Calculated results with some random noise added

{"formula": "α-quartz SiO2", "case": "Sn-on-Si substitution immediately neighbouring F at a site normally held by O", "xc": "approximate HSE06", "thermodynamic charge transition level (+1/0) from the valence band [eV]": 3.6}
{"formula": "β-Ga2O3", "sg": "C2/m", "case": "nearest-neighbour pair of a single N atom replacing O and one Al atom in place of a host Ga atom", "xc": "approximate HSE06", "remark": "Al_Ga–N_O(+5) may not be converged; Al_Ga–N_O(+4) has rearranged away from the named sites; the host may rearrange around Al_Ga–N_O(+4); the host may rearrange around Al_Ga–N_O(+5)", "+5/+4 thermodynamic level (from VBM) [eV]": 0.33}
{"formula": "wurtzite GaN", "case": "V_Ga vacancy beside a Mn_Ga substitution", "xc": "approximate HSE06", "-1/-2 charge-state transition energy above the VBM [eV]": 2}
{"formula": "Si-I", "case": "first-neighbour pair formed by Ge at a site normally held by Si and interstitial Fe", "xc": "approximate HSE06", "ε(+1/0) above the valence band maximum [eV]": 0.87}
{"formula": "3C-SiC", "sg": "F-43m", "case": "B_C-B_C complex", "xc": "approximate HSE06", "location of ε(0/-1) above the valence band edge [eV]": 1.19}
{"formula": "α-Al2O3", "sg": "R-3c", "case": "nearest-neighbour pair of Si on the Al sublattice and one C atom in place of a host Al atom", "xc": "approximate HSE06", "remark": "C_Al–Si_Al(-3) has rearranged away from the named sites; the host may rearrange around C_Al–Si_Al(-3); C_Al–Si_Al(-4) can rearrange into a lower defect; C_Al–Si_Al(-4) has rearranged away from the named sites; the host may rearrange around C_Al–Si_Al(-4); C_Al–Si_Al(-4) may not be converged", "-3/-4 level, VBM-referenced [eV]": 6.79}
{"formula": "monoclinic HfO2", "sg": "P21/c", "case": "F_O-V_O pair", "xc": "approximate HSE06", "transition level for +3/+2 relative to the VBM [eV]": 3.1}
{"formula": "wurtzite AlN", "case": "S on N's site next to a vacancy of N", "xc": "approximate HSE06", "location of ε(-1/-2) above the valence band edge [eV]": 5.3}
{"formula": "rock-salt MgO", "case": "substitutional Ti on the Mg site paired with the Al_Mg substitutional defect at nearest-neighbour distance", "xc": "approximate HSE06", "transition level above valence band (+1/0) [eV]": 6.6}
{"formula": "rhombohedral LaAlO3", "case": "complex of Mg occupying one Al site and a vacancy on the La sublattice at nearest-neighbour separation", "xc": "approximate HSE06", "remark": "the host may rearrange around Mg_Al–v_La(+1); a lower state of Mg_Al–v_La(+1) may be missing; the host may rearrange around Mg_Al–v_La(0)", "position of the +1/0 level above the VBM [eV]": 0.26}
{"formula": "A-La2O3", "case": "empty O lattice site as a nearest neighbour of the O vacancy", "xc": "approximate HSE06", "transition level for -3/-4 relative to the VBM [eV]": 5.46}
{"formula": "m-ZrO2", "case": "Al on the Zr site next to Si substituting for Zr", "xc": "approximate HSE06", "remark": "the host may rearrange around Al_Zr–Si_Zr(+1)", "transition level above valence band (+1/0) [eV]": 0.34}